crystal	symmetry	theory	room-temperature resistivity [μΩ-cm]
ErLiIn	P-62m	ML-r2SCAN	46
ZnCu2	Immm	ML-PBEsol	3.4
Mo3GaC2	Pmm2	ML-PBEsol	31
Zr2BeInN	R3m	ML-PBEsol	21
VFeIrGa	F-43m	ML-r2SCAN	52
Co2PtCu2	P4/mmm	ML-r2SCAN	4.5
Hf2ZrMo6O21	Cmcm	ML-PBEsol	36
Al3Pd	Pm-3n	ML-PBEsol	17
GaB2Pt3	I4/mmm	ML-PBEsol with spin–orbit coupling	27
CaCu5	P6/mmm	ML-r2SCAN	6
Ta6MoN7	P3_1	ML-r2SCAN	40
Th8Mn7Ga21CuSb3	Cm	ML-r2SCAN	109